Estimated by a model fitted to DFT

ML-estimated r2SCAN+rVV10 run on P63mc MgTe(10-10) with a Fm-3m Cu(111) overlayer (remark: this method failed a lab check: work of separation) finished: interfacial work of separation = 1.1 J m⁻²
ML-estimated r2SCAN+rVV10 run on Pnna BiTaO4(010) with an I-42d AgGaTe2(101) overlayer finished: interfacial work of separation = 0.3 J m⁻²
ML-estimated r2SCAN+rVV10 run on R-3m RbLuO2(0001) with an I41/a BaMoO4(101) overlayer finished: interfacial work of separation = 0.5 J m⁻²
ML-estimated r2SCAN+rVV10 run on Fm-3m SrCl2(111) with a R-3m Ti8C5(01-12) overlayer (remark: this method failed a lab check: work of separation) finished: interfacial work of separation = 0.5 J m⁻²
ML-estimated r2SCAN+rVV10 run on I41/a ZrGeO4(112) with a Fm-3m RbCl(110) overlayer finished: interfacial work of separation = 0.6 J m⁻²
ML-estimated r2SCAN+rVV10 run on Pm-3m Cu3Au(100) with a Cmce CoGe2(111) overlayer finished: interfacial work of separation = 2.7 J m⁻²
ML-estimated r2SCAN+rVV10 run on F-43m AlAs(100) on P-42m AgIn5Se8(001) finished: interfacial work of separation = 1.3 J m⁻²
ML-estimated r2SCAN+rVV10 run on R-3c Ga2O3(10-11) with a Pmmn TaNi3(100) overlayer (remark: this method failed a lab check: work of separation) finished: interfacial work of separation = 2.8 J m⁻²
ML-estimated r2SCAN+rVV10 run on I-42d AgGaSe2(101) on I-4 ZnIn2Te4(100) finished: interfacial work of separation = 0.5 J m⁻²
ML-estimated r2SCAN+rVV10 run on R-3m LiPb(01-12) on Fm-3m K2SnCl6(110) (remark: this method failed a lab check: work of separation) finished: interfacial work of separation = 0.9 J m⁻²
ML-estimated r2SCAN+rVV10 run on Fm-3m Pd(100) with a Pm-3m YbHg(111) overlayer finished: interfacial work of separation = 3.4 J m⁻²
ML-estimated r2SCAN+rVV10 run on P63/mmc Be(0001) on I4/mmm Sr2TiO4(001) (remark: this method failed a lab check: work of separation) finished: interfacial work of separation = 1.3 J m⁻²
ML-estimated r2SCAN+rVV10 run on P63/mmc CuS(0001) on R-3m RbLaO2(0001) (remark: this method failed a lab check: work of separation) finished: interfacial work of separation = 0.6 J m⁻²
ML-estimated r2SCAN+rVV10 run on P-6m2 WC(10-11) with a P6/mmm AlB2(0001) overlayer finished: interfacial work of separation = 4.3 J m⁻²
ML-estimated r2SCAN+rVV10 run on P6222 NbGe2(10-10) with an I4/mmm In(110) overlayer finished: interfacial work of separation = 1.9 J m⁻²
ML-estimated r2SCAN+rVV10 run on R-3m MoB2(10-14) with a P63/mmc Mg(0001) overlayer finished: interfacial work of separation = 2.5 J m⁻²
ML-estimated r2SCAN+rVV10 run on Pa-3 FeS2(100) with a P42/ncm AuI(001) overlayer finished: interfacial work of separation = 0.3 J m⁻²
ML-estimated r2SCAN+rVV10 run on P4/nmm BiOCl(001) with a Pca21 CoAsS(010) overlayer finished: interfacial work of separation = 0.6 J m⁻²
ML-estimated r2SCAN+rVV10 run on P-3m1 SiTe2(0001) with a P63/mmc Zr2InN(10-10) overlayer finished: interfacial work of separation = 1.5 J m⁻²
ML-estimated r2SCAN+rVV10 run on Im-3m Ta(110) on Cmce Ba2PdF6(100) (remark: this method failed a lab check: work of separation) finished: interfacial work of separation = 1.7 J m⁻²
ML-estimated r2SCAN+rVV10 run on F-43m InAs(110) with an I4/mmm Tb2O2Te(103) overlayer finished: interfacial work of separation = 0.6 J m⁻²
ML-estimated r2SCAN+rVV10 run on P21/m Nb2Se3(10-1) with a P6222 TaGe2(10-10) overlayer finished: interfacial work of separation = 1.5 J m⁻²
ML-estimated r2SCAN+rVV10 run on Fd-3m ZrMo2(100) with a Pnma NiGe(001) overlayer finished: interfacial work of separation = 4.3 J m⁻²
ML-estimated r2SCAN+rVV10 run on I-42m Cu2HgGeS4(103) with a P4/mmm TiAl(001) overlayer (remark: this method failed a lab check: work of separation) finished: interfacial work of separation = 4.2 J m⁻²